# Estimates from a network trained on simulations for possibly hypothetical materials

[ML-DFT-r2SCAN] La2Zn2Si4O13 [P21/m]: mean linear thermal expansion at 300 K = 3.5 ppm/K